Machine-learning estimates, not calculations

Task: estimate the surrogate r²SCAN+rVV10 result for W2B (101) with an Ir (110) overlayer.
Answer: work of separation 7.32 J/m²